Properties predicted by machine learning for known or invented materials.

orthorhombic Sc₂NiAs(120) (Amm2, orthorhombic) by ML-RPBE -> adsorption energy of OOH by RPBE 1.8 eV
monoclinic Y₅GaSb₄(312̄) (C2/m, monoclinic) by ML-RPBE -> adsorption energy of N by RPBE -0.8 eV